ML estimates for real and hypothetical materials

When amorphous TiAlOx (Ti:Al = 73:27) is calculated with ML-r2SCAN+rVV10 (remark: a learned potential made the glass), the mass density is 3.76 g/cc.